Task: estimate the ML-r²SCAN result for Y5SiIn4 [#123].
Answer: plasma energy 3.35 eV